Estimates for ideal, clean interfaces

Pt2Ge(10-10) [P-62m]/Pt2Si(101) [I4/mmm] was studied in ML-r²SCAN+rVV10, where its work of separation equals 2.9 J/m².

RbAlF4(100) [P4/mbm]/Ba3Nb2O8(0001) [R-3m] was studied in ML-r²SCAN+rVV10, where its work of separation equals 0.51 J/m².

Within ML-r²SCAN+rVV10, P63/mmc NiSb(0001) on R-3c Zr3O(10-11) is found to have a work of separation of 4.01 J/m².

I4/mmm Hf3Te2(001) on P4/nmm CaHBr(001) was studied in ML-r²SCAN+rVV10 (remark: this method failed a lab check: work of separation), where its work of separation equals 0.3 J/m².

Within ML-r²SCAN+rVV10, Hf2Si(211) [I4/mcm]/Co(0001) [P63/mmc] is found to have a work of separation of 4.15 J/m².

Within ML-r²SCAN+rVV10, TaTe2(20-1) [C2/m]/Cu3Ge(001) [Pmmn] is found to have a work of separation of 0.91 J/m².

Zr3Te(110) [I-4]/ZnSe(110) [F-43m] was studied in ML-r²SCAN+rVV10 (remark: this method failed a lab check: work of separation), where its work of separation equals 2.73 J/m².

Within ML-r²SCAN+rVV10, P63/mmc ZrNi3(0001) on Fd-3m NdPt2(111) is found to have a work of separation of 3.67 J/m².

Within ML-r²SCAN+rVV10, Ba2Nb5O9(001) [P4/mmm]/TaMoN(001) [P4/nmm] is found to have a work of separation of 2.69 J/m².

Within ML-r²SCAN+rVV10, Fm-3m TiN(100) on R-3m CuRhO2(11-20) (remark: this method failed a lab check: work of separation) is found to have a work of separation of 2.24 J/m².

Co2FeAl(100) [Fm-3m]/ThRh3(100) [Pm-3m] was studied in ML-r²SCAN+rVV10, where its work of separation equals 5.97 J/m².

Zr2InN(10-10) [P63/mmc]/LiTl(110) [Pm-3m] was studied in ML-r²SCAN+rVV10, where its work of separation equals 1.34 J/m².

Within ML-r²SCAN+rVV10, AlSb(111)A [F-43m]/BaSe3(100) [P-421m] is found to have a work of separation of 1.32 J/m².

Ta2Ni(101) [I4/mcm]/CoAl(100) [Pm-3m] was studied in ML-r²SCAN+rVV10, where its work of separation equals 5.94 J/m².

Within ML-r²SCAN+rVV10, Ta(110) [Im-3m]/4H SiC(10-10) (remark: this method failed a lab check: work of separation) is found to have a work of separation of 3.91 J/m².

Within ML-r²SCAN+rVV10, I4/mcm W5Si3(110) on Pm-3n W(110) is found to have a work of separation of 5.57 J/m².

Within ML-r²SCAN+rVV10, SrTl(100) [Pm-3m]/LiH(100) [Fm-3m] (remark: this method failed a lab check: work of separation) is found to have a work of separation of 0.5 J/m².

Within ML-r²SCAN+rVV10, LaOCl(001) [P4/nmm]/CdSnP2(100) [I-42d] is found to have a work of separation of 0.42 J/m².

Within ML-r²SCAN+rVV10, CaAg(001) [Cmcm]/IrO2(100) [P42/mnm] is found to have a work of separation of 3.07 J/m².

NiB(010) [Cmcm]/In2O3(110) [Ia-3] was studied in ML-r²SCAN+rVV10 (remark: this method failed a lab check: work of separation), where its work of separation equals 1.36 J/m².

Within ML-r²SCAN+rVV10, Tc(10-10) [P63/mmc]/TaRuSb(110) [F-43m] (remark: this method failed a lab check: work of separation) is found to have a work of separation of 3.7 J/m².

Within ML-r²SCAN+rVV10, TaSi2(10-10) [P6422]/WB(001) [I41/amd] is found to have a work of separation of 3.51 J/m².

TiRe(111) [Pm-3m]/CoPt(001) [P4/mmm] was studied in ML-r²SCAN+rVV10, where its work of separation equals 4.9 J/m².

AgGaTe2(110) [I-42d]/MgH2(100) [P42/mnm] was studied in ML-r²SCAN+rVV10, where its work of separation equals 0.56 J/m².

Nb3Te(110) [Pm-3n]/TaAs(103) [I41md] was studied in ML-r²SCAN+rVV10, where its work of separation equals 3.55 J/m².

LaZn5(10-10) [P6/mmm]/KSmS2(0001) [R-3m] was studied in ML-r²SCAN+rVV10 (remark: this method failed a lab check: work of separation), where its work of separation equals 0.38 J/m².

Within ML-r²SCAN+rVV10, MgMoN2(0001) [P63/mmc]/TiO2(110) [P42/mnm] is found to have a work of separation of 2.22 J/m².

Within ML-r²SCAN+rVV10, LaPd3(110) [Pm-3m]/YSi(111) [Cmcm] is found to have a work of separation of 2.9 J/m².

ZrTe3(001) [P21/m]/PdHg(110) [P4/mmm] was studied in ML-r²SCAN+rVV10, where its work of separation equals 0.9 J/m².

Within ML-r²SCAN+rVV10, Cu3Ge(100) [Pmmn]/Ti3O(0001) [P-31c] is found to have a work of separation of 3.78 J/m².

Hf3Si2(100) [P4/mbm]/AgScO2(01-12) [R-3m] was studied in ML-r²SCAN+rVV10 (remark: this method failed a lab check: work of separation), where its work of separation equals 2.39 J/m².

Within ML-r²SCAN+rVV10, HfC(100) [Fm-3m]/Nb5Te4(110) [I4/m] is found to have a work of separation of 0.87 J/m².